{"formula": "Ba2Sr8In3Ni5Ir2", "sg": "I-42d", "xc": "ML-r2SCAN+rVV10", "reflectance (λ = 650 nm) [%]": 51.0}
{"formula": "Hf3Cr3Rh11", "sg": "P4_2/mcm", "xc": "ML-r2SCAN meta-GGA", "reflectance (λ = 650 nm) [%]": 64.1}
{"formula": "Hf2TiIrN", "sg": "Cmcm", "xc": "ML-r2SCAN meta-GGA", "reflectance (λ = 650 nm) [%]": 53.3}
{"formula": "Hf2Be16Nb4FeNi", "sg": "P4_2/mmc", "xc": "ML-r2SCAN meta-GGA", "reflectance (λ = 650 nm) [%]": 57.4}
{"formula": "Y2CuZrO", "sg": "P4/mmm", "xc": "ML-r2SCAN meta-GGA", "reflectance (λ = 650 nm) [%]": 52.8}
{"formula": "Ca3Ga2Zn2", "sg": "I4/m", "xc": "ML-r2SCAN meta-GGA", "reflectance (λ = 650 nm) [%]": 61.4}
{"formula": "Lu5SnO5", "sg": "C2/m", "xc": "ML-r2SCAN meta-GGA", "reflectance (λ = 650 nm) [%]": 23.1}
{"formula": "La4Pd12Os", "sg": "Im-3m", "xc": "ML-r2SCAN meta-GGA", "reflectance (λ = 650 nm) [%]": 45.5}
{"formula": "Ca5Pt2Au", "sg": "I4/mcm", "xc": "ML-r2SCAN meta-GGA", "reflectance (λ = 650 nm) [%]": 57.9}
{"formula": "LaNiHg2", "sg": "Cmcm", "xc": "ML-r2SCAN meta-GGA", "reflectance (λ = 650 nm) [%]": 55.4}
{"formula": "Ca3Pd2In4", "sg": "C2/m", "xc": "ML-r2SCAN meta-GGA", "reflectance (λ = 650 nm) [%]": 64.2}
{"formula": "Zr4Co5Cd", "sg": "P4/mmm", "xc": "ML-r2SCAN meta-GGA", "reflectance (λ = 650 nm) [%]": 49.7}